# Machine-learning estimates for real and hypothetical materials

* Mg2Ti3BeN6 (P-1): ML-r²SCAN effective hole mass 0.7 mₑ